Estimated by a model fitted to DFT

crystal, space group, case, method, result
diamond cubic Si, Fd-3m, interstitial Fe atom with the Li interstitial as its nearest neighbour, ML-estimated HSE06, association energy for Fe_i(0) + Li_i(+1) → Fe_i–Li_i(+1) 0.17 eV
monoclinic HfO2, -, O vacancy paired with a Cu interstitial, surrogate HSE06, charge-conserving binding energy for v_O(0) + Cu_i(+1) → v_O–Cu_i(+1) 1.59 eV